# A fitted model's guesses (not simulated directly)

[ML-r2SCAN+rVV10] Y4PSeS2 in P2/m: formation energy = -2.19 eV per atom